Surrogate-model predictions for known or invented materials (not first-principles results)

Q: What does ML-r2SCAN with HSE06 band edges give for the Y₅Si₃/3C-SiC(100) metal-semiconductor junction (remark: this method failed a lab check)?
A: The electron barrier height is 0.39 eV.